Estimates for ideal, clean interfaces

Cu(100) [Fm-3m]/YB12(110) [Fm-3m] junction by surrogate r2SCAN+rVV10 -> work of separation 3.6 J/m²
TmAu(100) [Pm-3m]/Os(0001) [P6_3/mmc] junction by surrogate r2SCAN+rVV10 -> work of separation 4 J/m²
Cmcm ZrGe2(010) on R-3 MnTiO3(01-12) by surrogate r2SCAN+rVV10 (remark: this method failed a lab check: work of separation) -> work of separation 2.3 J/m²
LaAsTe(001) [Pnma]/KHoS2(10-14) [R-3m] junction by surrogate r2SCAN+rVV10 -> work of separation 0.8 J/m²